Predictions of a model fitted to DFT for possibly hypothetical materials (not calculations)

ML-r2SCAN+rVV10 run on CaRhO₃ (R-3), (0001) slab finished: surface energy = 1.1 J/m2
ML-HSE06 run on Ba₄La₂NdRuO₁₁ (P-1) (remark: 4f levels left out) finished: estimated band gap = 2.8 eV
ML-r2SCAN+rVV10 run on Pb₂Cr₄GeSe₁₀ (P-1) finished: hole mass = 1.5 m_e
ML-HSE06 + SOC run on Ga₀.₁₂₅In₀.₈₇₅As/In₀.₁₈₇₅Al₀.₈₁₂₅As₀.₁₈₇₅Sb₀.₈₁₂₅ interface on InAs(001) (remark: this method failed a lab check) finished: electron barrier from the first layer into the second = 1.4 eV
an ML model of the study of adsorption in HSE06+D4 (starting from r2SCAN+rVV10's structures) run on In₇IrPd₁₂Pt₁₅W (P4/nmm), (100) slab finished: adsorption energy of H by HSE06+D4 = -0.9 eV
ML-r2SCAN and r2SCAN+rVV10 run on LaAgSnTe₃ (Cmcm) finished: static dielectric constant = 52
ML-r2SCAN run on film of crystalline MoTaN₂ on a-HfO₂, interfacial oxygen 7 nm⁻² (remark: a learned potential made the glass) finished: unrelaxed work of separation = 4.2 J/m²
ML-r2SCAN run on Mg13ZrHg2O17 (C2/m), temperature: 300 finished: mean lattice thermal conductivity with one isotope of each element at 300 K by the Boltzmann equation in r2SCAN = 5 W/(m K)